Q: What does ML-r2SCAN+rVV10 with HSE06 band edges give for a magnesium substitutional on lithium in Li6MnS4 (space group P42/nmc, tetragonal) (remark: further charges may be stable)?
A: The (0/+) level relative to the valence band maximum is 3.5 eV.

Task: estimate the ML-r2SCAN with HSE06 band edges result for a nitrogen vacancy in ScIn7N8 (space group Cm, monoclinic) (remark: further charges may be stable).
Answer: (0/+) level relative to the valence band maximum 1.2 eV

Q: What does ML-r2SCAN with HSE06 band edges give for a chlorine substitutional on oxygen in In(SeO3)(OH) (space group P-1, triclinic) (remark: further charges may be stable)?
A: The (0/+) level relative to the valence band maximum is 3.1 eV.

Task: estimate the ML-hybrid DFT (HSE06) result for an antimony substitutional on tin in Au8SnS6 (space group Pna21, orthorhombic) (remark: further charges may be stable).
Answer: (0/+) level relative to the valence band maximum 1.2 eV

Task: estimate the ML-hybrid DFT (HSE06) result for a zinc interstitial in MgZnSe2 (space group P-4m2, tetragonal) (remark: further charges may be stable).
Answer: (0/+) level relative to the valence band maximum 2.5 eV

Q: What does ML-hybrid DFT (HSE06) give for antisite arsenic on the indium sublattice in In5As3S3 (space group Pmm2, orthorhombic) (remark: further charges may be stable)?
A: The (0/+) level relative to the valence band maximum is 0.7 eV.

Task: estimate the ML-hybrid DFT (HSE06) result for an oxygen substitutional on fluorine in CaSnF6 (space group R-3, rhombohedral) (remark: further charges may be stable).
Answer: (0/+) level relative to the valence band maximum 1.9 eV

Task: estimate the ML-r2SCAN+rVV10 with HSE06 band edges result for a sulfur interstitial in Cd4TeS3 (space group Im-3, cubic) (remark: further charges may be stable).
Answer: (0/+) level relative to the valence band maximum 0.3 eV

Q: What does ML-r2SCAN with HSE06 band edges give for a fluorine substitutional on oxygen in zinc pyrovanadate (space group C2/c, monoclinic) (remark: further charges may be stable)?
A: The (0/+) level relative to the valence band maximum is 2.5 eV.

Q: What does ML-hybrid DFT (HSE06) give for a boron substitutional on carbon in NaCuCS3 (space group Cmcm, orthorhombic) (remark: further charges may be stable)?
A: The (0/+) level relative to the valence band maximum is 0.1 eV.

Q: What does ML-hybrid DFT (HSE06) give for antisite selenium on the arsenic sublattice in CuIn2AsSe2 (space group I-4m2, tetragonal) (remark: further charges may be stable)?
A: The (0/+) level relative to the valence band maximum is 0.5 eV.

Task: estimate the ML-r2SCAN with HSE06 band edges result for a chromium substitutional on indium in ZnIn2Se2S2 (space group F-43m, cubic) (remark: further charges may be stable).
Answer: (0/+) level relative to the valence band maximum 0.6 eV

Q: What does ML-hybrid DFT (HSE06) give for antisite hafnium on the aluminum sublattice in Ca2Al2Hf2O9 (space group Pbcn, orthorhombic) (remark: further charges may be stable)?
A: The (0/+) level relative to the valence band maximum is 5.8 eV.

Q: What does ML-hybrid DFT (HSE06) give for an arsenic substitutional on oxygen in Mg4Zn4B12O25 (space group C2, monoclinic) (remark: further charges may be stable)?
A: The (0/+) level relative to the valence band maximum is 1.4 eV.

Q: What does ML-hybrid DFT (HSE06) give for a neodymium substitutional on barium in BaMgBiF (space group P4/nmm, tetragonal) (remark: further charges may be stable; 4f levels left out)?
A: The (0/+) level relative to the valence band maximum is 1.4 eV.

Q: What does ML-r2SCAN+rVV10 with HSE06 band edges give for an iridium substitutional on cadmium in Mg2Cd2TeSe3 (space group C2, monoclinic) (remark: further charges may be stable)?
A: The (0/+) level relative to the valence band maximum is 0.8 eV.

Q: What does ML-hybrid DFT (HSE06) give for a fluorine vacancy in HgC6F5 (space group Cmcm, orthorhombic) (remark: further charges may be stable)?
A: The (0/+) level relative to the valence band maximum is 0.4 eV.

Q: What does ML-r2SCAN with HSE06 band edges give for antisite lanthanum on the silver sublattice in LaAgSe2 (space group P21/c, monoclinic) (remark: further charges may be stable)?
A: The (0/+) level relative to the valence band maximum is 1.7 eV.

Task: estimate the ML-r2SCAN with HSE06 band edges result for an oxygen vacancy in Zn15NiO16 (space group Cm, monoclinic) (remark: further charges may be stable).
Answer: (0/+) level relative to the valence band maximum 1.5 eV

Task: estimate the ML-r2SCAN+rVV10 with HSE06 band edges result for a hydrogen interstitial defect in In2AsP (space group R3m, rhombohedral) (remark: further charges may be stable).
Answer: (0/+) level relative to the valence band maximum 0.8 eV

Q: What does ML-r2SCAN with HSE06 band edges give for a selenium substitutional on antimony in Zr2Pt2GaSb (space group I-42d, tetragonal) (remark: further charges may be stable)?
A: The (0/+) level relative to the valence band maximum is 1.3 eV.

Q: What does ML-hybrid DFT (HSE06) give for a dysprosium substitutional on potassium in K4V4Se3SO24 (space group Pc, monoclinic) (remark: further charges may be stable; 4f levels left out)?
A: The (0/+) level relative to the valence band maximum is 2.8 eV.

Task: estimate the ML-DD-RSH-CAM result for Mg on Li's site in LiNbO3 (space group R3c) (remark: further charges may be stable).
Answer: (0/+) level relative to the valence band maximum 5.1 eV

Task: estimate the ML-r2SCAN with HSE06 band edges result for an aluminum substitutional on beryllium in MgBeS2 (space group I-42d, tetragonal) (remark: further charges may be stable).
Answer: (0/+) level relative to the valence band maximum 4.1 eV

Q: What does ML-DD-RSH-CAM give for antisite selenium on the beryllium sublattice in Be4Te3Se (space group R3m, rhombohedral) (remark: further charges may be stable)?
A: The (0/+) level relative to the valence band maximum is 0.4 eV.

Task: estimate the ML-r2SCAN with HSE06 band edges result for a hydrogen interstitial defect in In4Sn3O12 (space group P1, triclinic) (remark: further charges may be stable).
Answer: (0/+) level relative to the valence band maximum 2.7 eV

Task: estimate the ML-DD-RSH-CAM result for a silicon substitutional on gallium in ZnGaAsS (space group R3m, rhombohedral) (remark: further charges may be stable).
Answer: (0/+) level relative to the valence band maximum 2.2 eV

Q: What does ML-r2SCAN+rVV10 with HSE06 band edges give for antisite niobium on the cesium sublattice in Cs2Rb4NbVTe8 (space group Pmm2, orthorhombic) (remark: further charges may be stable)?
A: The (0/+) level relative to the valence band maximum is 0.8 eV.

Task: estimate the ML-DD-RSH-CAM result for a carbon vacancy in C7H7BrN2S (space group P-1, triclinic) (remark: further charges may be stable).
Answer: (0/+) level relative to the valence band maximum 0.6 eV

Q: What does ML-DD-RSH-CAM give for Mg on Ti's site in MgTiN2 (space group Cmmm) (remark: further charges may be stable)?
A: The (0/+) level relative to the valence band maximum is 0.1 eV.

Task: estimate the ML-hybrid DFT (HSE06) result for S on Cd's site in Be3CdS4 (space group Pmn21) (remark: further charges may be stable).
Answer: (0/+) level relative to the valence band maximum 0.9 eV

Q: What does ML-r2SCAN+rVV10 with HSE06 band edges give for a chlorine substitutional on sulfur in platinum(IV) sulfide (space group R-3m, rhombohedral) (remark: further charges may be stable)?
A: The (0/+) level relative to the valence band maximum is 1.2 eV.